Estimates for ideal, clean interfaces

- Co₂MnSi (110) [Fm3̄m] on Na₂Se (110) [Fm3̄m]: estimated r2SCAN+rVV10 (remark: this method failed a lab check: work of separation) work of interfacial separation 0.92 J/m2
- Cmcm TiSi2(010) on P42/mmc PtS(110): estimated r2SCAN+rVV10 (remark: this method failed a lab check: work of separation) work of interfacial separation 2.9 J/m2
- RuAl(110) on C-ended Ti3AlC(001) (antiperovskite structure): estimated r2SCAN+rVV10 (remark: this method has passed no lab check, and failed one on pairs that react) work of separation (WoS) 4.12 J/m2
- Ti₂AlN (101̄0) [P6₃/mmc] on TbTe (100) [Fm3̄m]: estimated r2SCAN+rVV10 work of interfacial separation 1.06 J/m2
- Im-3m Mo(110) on P6/mmm CoSn(0001): estimated r2SCAN+rVV10 work of interfacial separation 4.85 J/m2
- P4/nmm InBi(001) on P6/mmm ZrB2(11-20): estimated r2SCAN+rVV10 work of interfacial separation 1.49 J/m2
- GaP (110) [F4̄3m] on MnF₂ (100) [P4₂/mnm]: estimated r2SCAN+rVV10 work of interfacial separation 0.55 J/m2
- KH (110) [Fm3̄m] on Sr₃Sn₂O₇ (100) [Cmcm]: estimated r2SCAN+rVV10 work of interfacial separation 0.68 J/m2
- AgScO₂ (0001) [R3̄m] on BaTiSi₃O₉ (0001) [P6̄c2]: estimated r2SCAN+rVV10 work of interfacial separation 1.36 J/m2
- YSi₂ (103) [I4₁/amd] on SrHg (110) [Pm3̄m]: estimated r2SCAN+rVV10 work of interfacial separation 1.38 J/m2
- VB (111) [Cmcm] on AlInN₂ (010) [Pmc2₁] [wurtzite (10-10)]: estimated r2SCAN+rVV10 (remark: this method failed a lab check: work of separation) work of interfacial separation 2.61 J/m2
- La(001) on V-ended VB2(0001) (aluminium diboride structure): estimated r2SCAN+rVV10 (remark: this method has passed no lab check, and failed one on pairs that react) work of separation (WoS) 2.83 J/m2